Estimated by a model fitted to DFT

crystal	space group	system	theory	remark	result
2H-MoS2	P63/mmc	calcium replacing a molybdenum atom beside bromine on the sulfur site	ML-estimated HSE06	-	pair binding energy at total charge -1 1.13 eV
TaN	P-6m2	As substituting Ta and migrating via a Ta vacancy, WC-type	ML-r2SCAN	-	activation energy for migration 3.36 eV
fluorite CeO2	-	vacancy left by a missing O atom directly beside substitutional Ce on the O site	surrogate HSE06	-	binding energy for Ce_O(+1) + v_O(+2) → Ce_O–v_O(+3) 1.11 eV
monoclinic ZrO2	-	Ba_Zr-Sc_Zr complex	estimated HSE06	shallow levels aren't counted	(-1/-3) level measured from the valence band maximum 2.02 eV
hexagonal La2O3	P-3m1	substitutional Be on the La site directly beside Ta substituting for La	ML-predicted HSE06	shallow levels aren't counted	transition level above valence band (-3/-4) 5.24 eV
wurtzite AlN	-	C occupying one N site and one N atom in an interstitial position on neighbouring sites	estimated HSE06	shallow levels aren't counted	transition level above valence band (+4/+3) 0.18 eV
wurtzite GaN	-	Mg_Ga-V_Ga pair	ML-estimated HSE06	shallow levels aren't counted	(-1/-2) level measured from the valence band maximum 1.76 eV
rutile TiO2	-	interstitial C next to a single H interstitial	ML-estimated HSE06	shallow levels aren't counted	0/-1 level, VBM-referenced 3.19 eV
α-quartz SiO2	-	single N atom replacing O directly beside the C_i defect	ML-HSE06	-	neutral-state association energy 3.19 eV
B4 ZnO	-	Be on Zn's site next to Na on Zn's site	surrogate HSE06	shallow levels aren't counted	ε(0/-1) above the valence band maximum 0.81 eV
zinc-blende GaP	F-43m	complex of substitutional C on the P sublattice and the P vacancy	ML-predicted HSE06	-	binding energy with pair and constituents neutral 1.87 eV
orthorhombic Si2N2O	-	Al_Si-Se_N pair	ML-HSE06	shallow levels aren't counted	+1/0 level, VBM-referenced 0.24 eV
3C-SiC	F-43m	nearest-neighbour pair of substitutional N on the C site and an extra Be atom between lattice sites	estimated HSE06	shallow levels aren't counted	transition level below conduction band (+3/+1) 0.89 eV
Ni	-	Ca on Ni moving with a neighbouring V_Ni, fcc	ML-r2SCAN	-	long-range migration barrier 1.51 eV
diamond	-	C-site Si with an adjacent C vacancy [0]	ML-r2SCAN	-	migration barrier 8.33 eV
HfZrO4	Pc	La on Zr's site next to Se on O's site, an ordered alloy	estimated HSE06	-	binding energy of the complex formed via La_Zr(-1) + Se_O(+6) → La_Zr–Se_O(+5) 1.42 eV
β-Si3N4	P63/m	P on Si's site next to interstitial Fe	ML-predicted HSE06	shallow levels aren't counted	CBM-referenced depth of ε(+2/+1) 3.67 eV
AlAs	-	pair made of a S substitutional on As and the vanadium interstitial	surrogate DFT-HSE06	-	association energy (neutral defects, isolated defects minus complex) 0.57 eV
HfO2	Pca21	Cd_Hf substitution paired with W substituting for Hf	estimated HSE06	shallow levels aren't counted	energy of the -5/-6 transition below the conduction band bottom 0.39 eV
rutile GeO2	P42/mnm	N occupying one O site adjacent to the Ti-on-Ge substitution	estimated HSE06	-	binding energy of the complex formed via N_O(+5) + Ti_Ge(0) → N_O–Ti_Ge(+5) 0.2 eV
rutile SnO2	-	Ag on Sn's site next to Ta on Sn's site	estimated HSE06	shallow levels aren't counted	-1/-2 level relative to the VBM 1.58 eV
diamond-cubic Ge	-	complex formed by a Mn substitutional and vanadium at an interstitial site	estimated HSE06	-	complex binding energy (Mn_Ge′ + vanadium_i^• → (Mn_Ge–vanadium_i)^×, positive = bound) 1.18 eV
cubic zinc telluride	-	complex of a vanadium interstitial and a Ti dopant on a Zn site	ML-HSE06	-	binding energy (positive if they attract) (Ti_Zn(+1) + vanadium_i(+2) → Ti_Zn–vanadium_i(+3)) -0.31 eV
cubic BN	-	Cr on interstitial sites in charge state +2	ML-estimated HSE06	-	migration barrier 2.57 eV